Estimates, from a fitted model

Each compound, then its ML-estimated static permittivity
CaGeIrO5 | 13
Ga0.03Ti0.97O2 | 54
TiTeSO6 | 26
Na2Nb6Cd3S3O28 | 15
Mn3Sb2Cl4O16 | 7.9
Ba3Ca2O5 | 28
GdS2 (space group C2/m, no. 12) | 18
SrTi0.998Y0.002O3 | 310